Approximate values from a learned model for known or invented materials (not first-principles results)

When Mn1 O6 Sr2 Th1 (Fm3̄m, #225) is calculated with ML-HSE06, the high-frequency relative permittivity is 4.74.
We ran ML-r2SCAN on C₂₄H₂₇NO₆ (P1, #1) and found that its high-frequency dielectric constant ε_∞ (r2SCAN) is 2.68.
When CdAl4As4Se (R3m) is calculated with ML-HSE06, on the structure from r2SCAN, the high-frequency dielectric constant (HSE06) is 7.64.
When Ba5 O19 Pd3 Sc6 (I4₁/a, #88) is calculated with ML-r2SCAN, the high-frequency dielectric constant ε_∞ (r2SCAN) is 5.76.